ML-DFT (r2SCAN) predicts that glassy Co0.53Zr0.14P0.33 (remark: a learned potential made the glass) has a volumetric mass density of 7.17 g cm⁻³.
ML-r2SCAN+rVV10 gives La0.21P0.06Se0.73 glass (remark: a learned potential made the glass) a volumetric mass density of 5.07 g cm⁻³.
ML-r2SCAN+rVV10 gives Si0.51Pb0.21B0.2P0.08O1.73 glass (remark: a learned potential made the glass) a volumetric mass density of 3.67 g cm⁻³.
ML-r2SCAN+rVV10 predicts that amorphous Al45La28Y27 oxide (remark: a learned potential made the glass) has a volumetric mass density of 4.76 g cm⁻³.